Learned estimates of DFT results for materials that may not exist (not calculations).

When Y₅TeSe₄ (space group No. 12) is calculated with ML-DFT (r2SCAN), the E_form (SOC) is -1.9 eV per atom.

When Hf₃GeZn₂ (space group No. 123) is calculated with ML-DFT (r2SCAN), the E_form (SOC) is -0.3 eV per atom.

We ran ML-DFT (r2SCAN) on HfNi12P3 (space group P4/mmm) and found that its E_form (SOC) is -0.4 eV per atom.

We ran ML-r2SCAN+rVV10 on Cs2Ba2Ge2Bi4PdPt4 (space group R3m) and found that its E_form (SOC) is -0.6 eV per atom.